Estimated by a model fitted to DFT

crystal	theory	ideal work of separation (W_sep) [J/m²]
Cu2HgSiTe4(001)/MoO3(100)	estimated r2SCAN+rVV10	0.37